{"formula": "a-SiO2/(Gd,V)O_x/a-HfO2 (Gd:V = 50:50 in the interlayer)", "xc": "ML-DFT-r2SCAN", "remark": "a learned potential made the glass; this method failed a lab check; the HfO2 is largely crystalline", "shift in threshold voltage [V]": -0.259}
{"formula": "LaAsS3", "sg": "#62", "xc": "ML-DFT-r2SCAN", "electron effective mass m* [m₀]": 0.58}
{"formula": "SnCdSr", "sg": "#189", "case": "point defect v(Cd)^{0}, Cd-rich", "xc": "ML-DFT-r2SCAN", "ΔE_f [eV]": 0.98}
{"formula": "HfTh3Li8Se12", "sg": "#5", "xc": "ML-DFT-r2SCAN", "modulus of rigidity (G) [GPa]": 21.7}
{"formula": "Ga4Dy2Sr6O15", "sg": "#5", "case": "point defect Li(Sr)", "xc": "ML-r²SCAN with HSE06 band edges", "remark": "further charges may be stable; 4f levels left out", "acceptor ionization energy (-/0) [eV]": 1.28}
{"formula": "Zn2ZrHf2SiGeN8", "sg": "#2", "xc": "ML-DFT-HSE06", "predicted electronic band gap [eV]": 3.01}
{"formula": "Sn2CuRh2Zr2Li", "sg": "#160", "xc": "ML-r²SCAN+rVV10", "ΔE_f [eV atom⁻¹]": -0.69}
{"formula": "K3GaP2", "sg": "P3m1", "xc": "ML-DFT-HSE06", "clamped-ion dielectric permittivity ε(∞)": 5.27}
{"formula": "(100)-oriented Zn3Te2O surface", "sg": "#36", "xc": "ML-DFT-r2SCAN", "ionisation energy [eV]": 5.61}
{"formula": "Sc5TiIn6", "sg": "P4/mmm", "xc": "ML-DFT-r2SCAN", "modulus of rigidity (G) [GPa]": 45.0}
{"formula": "(101)-oriented NiCuLaLiC4 surface", "sg": "#6", "xc": "ML-r²SCAN+U", "γ_surf [J m⁻²]": 0.99}
{"formula": "W0.86Nb0.14O1.061N1.246 glass", "xc": "ML-r²SCAN+rVV10", "remark": "a learned potential made the glass", "density ρ [g/cm3]": 7.96}
{"formula": "SnPd5Sb", "sg": "#173", "xc": "ML-r²SCAN+rVV10", "modulus of rigidity (G) [GPa]": 39.7}
{"formula": "c-BN (110) with an yttrium arsenide overlayer", "xc": "ML-DFT-r2SCAN", "γ_int [J m⁻²]": 3.24}
{"formula": "a-Be0.9Hf0.1O1.1/4H-SiC", "xc": "ML-r²SCAN with hybrid band edges", "remark": "a learned potential made the glass; this method failed a lab check", "ΔE_c (Be0.9Hf0.1O1.1 relative to 4H-SiC) [eV]": 1.82}
{"formula": "fcc gold (100) on top of rhombohedral antimony triiodide (01-12)", "xc": "ML-r²SCAN+rVV10 with HSE06 band edges", "remark": "this method failed a lab check", "Φ_Bn [eV]": 0.80}